Output of a DFT surrogate for real and hypothetical materials (not calculations)

ML-r2SCAN predicts that Ba3N14 (P2_1/c) has a Fröhlich electron-phonon coupling parameter for holes of 12.